Estimates from a network trained on simulations for known or invented materials

When PtSn2 on diamond(111) is calculated with ML-r2SCAN with HSE06 band edges (remark: this method failed a lab check), the n-type Schottky barrier height is 4.14 eV.
When LiMgCl3 (R-3) is calculated with ML-HSE06 hybrid DFT, the estimated electronic band gap is 7.28 eV.
We ran ML-HSE06 hybrid DFT on N on S's site in Sc2S3 (Cc) (remark: further charges may be stable) and found that its (0/-) defect level above the top of the valence band is 0.09 eV.
When tetragonal SrWO4 (101) with a tetragonal ZrSiSe (001) overlayer, fit 3 is calculated with ML-r2SCAN+rVV10 with HSE06 band edges (remark: this method failed a lab check), the n-type Schottky barrier height is 3.96 eV.
We ran ML-r2SCAN meta-GGA on amorphous Hf43Ta39Y18 oxide (remark: a learned potential made the glass) and found that its static relative permittivity εr is 19.1.
We ran ML-r2SCAN+rVV10 on M-LiTa3O8 (110)/anti-K2NiF4-type Ca4P2O (001) (remark: this method failed a lab check) and found that its ideal work of separation is 1.02 J/m2.
When NaPF6 (sodium hexafluorophosphate) (P-31c) is calculated with ML-r2SCAN meta-GGA, the modulus of rigidity (G) is 10.8 GPa.
We ran ML-r2SCAN+rVV10 on Re(0001) on BiOCl(001) (matlockite structure) (remark: this method failed a lab check) and found that its ideal work of separation is 0.56 J/m2.
When the MgO (110) (rock salt type)–CuPd (110) interface is calculated with ML-r2SCAN+rVV10 with HSE06 band edges, the n-type Schottky barrier height is 3.47 eV.
When the (101) Ni9Si surface (I4_1/a) is calculated with ML-r2SCAN meta-GGA, the γ_surf is 2.40 J/m2.
When monolayer α-In2Se3 (tetrahedral In down) on Rh(110) is calculated with ML-r2SCAN+rVV10 with HSE06 band edges (remark: this method failed a lab check), the n-type Schottky barrier height is 0.28 eV.
We ran ML-r2SCAN meta-GGA on the (102) ZrGaGe surface (Pnma) and found that its γ_surf is 1.21 J/m2.
When La2O2(SO3) (Pc) is calculated with ML-r2SCAN meta-GGA, the hole effective mass mh* is 4.6 m0.
We ran ML-r2SCAN+U on Rb3Sr3Gd2YO9 (C2) and found that its estimated electronic band gap is 3.75 eV.
When amorphous Ta54Zr25Ti21 oxide is calculated with ML-r2SCAN with HSE06's shift (remark: a learned potential made the glass; this method failed a lab check), the estimated Tauc bandgap Eg is 4.43 eV.
When InSb/In0.8125Al0.1875Sb on InP(001) is calculated with ML-HSE06 with spin–orbit coupling (remark: this method failed a lab check), the valence band discontinuity ΔEv (positive if higher in InSb) is 0.15 eV.